ML-DFT (r2SCAN) predicts that Ta3Ir4Zn in P2/m has an absorptive part of the interband relative permittivity at 0.75 eV of 32.8.
ML-DFT (r2SCAN) gives Mo4Ru5In in F-43m an absorptive part of the interband relative permittivity at 0.75 eV of 66.
ML-DFT (r2SCAN) predicts that NbIr4Al5 in P4/mmm has an absorptive part of the interband relative permittivity at 0.75 eV of 31.9.
ML-DFT (r2SCAN) predicts that Sr3Cu3Ga2 in Cmcm has an absorptive part of the interband relative permittivity at 0.75 eV of 46.2.
ML-DFT (r2SCAN) gives Y2CoNi2 in Immm an absorptive part of the interband relative permittivity at 0.75 eV of 46.4.
ML-DFT (r2SCAN) gives Pd5AlSe in P4/mmm an absorptive part of the interband relative permittivity at 0.75 eV of 41.0.
ML-DFT (r2SCAN) predicts that V4W4Cu in I4/mmm has an absorptive part of the interband relative permittivity at 0.75 eV of 68.
ML-DFT (r2SCAN) gives Ba2Sn7InP3 in I-4m2 an absorptive part of the interband relative permittivity at 0.75 eV of 26.8.